These calculated values have been blurred a little, so none is exact

## ZnO (P63mc), Hf migration by the interstitial mechanism, wurtzite, charge +4
approximate r2SCAN results
activation energy for migration (within the (0 0 1) plane): 1.99 eV

## monoclinic Ga2O3, complex of hafnium at a gallium site and a missing oxygen atom
approximate HSE06 results
remark: Hf_Ga–v_O(+3) has rearranged away from the named sites
binding energy for E_F pinned at mid-gap: -0.65 eV

## corundum (Al2O3), C on the Al sublattice adjacent to one F atom in place of a host O atom
approximate HSE06 results
remark: C_Al–F_O can rearrange into a lower defect
transition level below conduction band (+3/+2): 7.45 eV

## 3C-SiC (F-43m), B on C's site next to P on Si's site
approximate HSE06 results
binding energy (positive if they attract) (Fermi level at the conduction band's bottom): 0.98 eV

## hafnon, HfSiO4, Si replacing a Hf atom next to a vacant Hf site
approximate HSE06 results
remark: the host may rearrange around Si_Hf–v_Hf(+3); the host may rearrange around Si_Hf–v_Hf(+2)
transition level below conduction band (+3/+2): 6.5 eV

## wurtzite GaN (P63mc), substitutional fluorine on the nitrogen sublattice next to sulfur at a nitrogen site
approximate HSE06 results
thermodynamic charge transition level (+3/+1) from the valence band: 2.17 eV

## monoclinic ZrO2, N on O's site next to Ti on Zr's site
approximate HSE06 results
remark: N_O–Ti_Zr(+7) may not be converged; the host may rearrange around Ti_Zr(+2)
pair binding energy for a Fermi level at the host's own trapped hole's level: 1.08 eV

## α-Ge, complex of substitutional nitrogen on the germanium sublattice and a H_i interstitial
approximate HSE06 results
remark: N_Ge–H_i(-1) may not be converged
defect-pair binding energy for N_Ge(0) + H_i(-1) → N_Ge–H_i(-1): 2.22 eV

## monoclinic HfO2, 1NN complex of one F atom in an interstitial position with one Mg atom in place of a host Hf atom
approximate HSE06 results
remark: Mg_Hf–F_i(-1) can rearrange into a lower defect; Mg_Hf–F_i can rearrange into a lower defect; the host may rearrange around Mg_Hf(+2); F_i(+1) can rearrange into a lower defect; F_i can rearrange into a lower defect
Fermi-level-dependent binding energy at the host's own trapped hole's level: -0.7 eV

## bixbyite In2O3, substitutional zirconium on the indium sublattice next to a vacant oxygen site
approximate HSE06 results
complex binding energy, Zr_In(+1) + v_O(+1) → Zr_In–v_O(+2): -0.43 eV

## rock-salt TiN, Mo_Ti + V_Ti complex
approximate r2SCAN results
remark: The test that the top is a first-order saddle didn't settle
diffusion barrier (in all three dimensions): 3.98 eV

## rhombohedral LaAlO3, first-neighbour pair formed by Si on the Al sublattice and substitutional Mg on the Al site
approximate HSE06 results
binding energy (positive if they attract) (Fermi level at the valence band's top): -0.1 eV

## crystalline InGaZnO4, with Ga and Zn ordered in rows, Li on Zn's site next to Sn on In's site
approximate HSE06 results
association energy for Li_Zn(0) + Sn_In(+1) → Li_Zn–Sn_In(+1): -0.05 eV

## Sc2O3 (Ia-3), mobile interstitial Pd with charge 0, bixbyite
approximate r2SCAN results
migration barrier (in all three dimensions): 0.94 eV

## cubic BN, C_B-S_N pair
approximate HSE06 results
remark: C_B–S_N can rearrange into a lower defect
transition level above valence band (+2/+1): 4.27 eV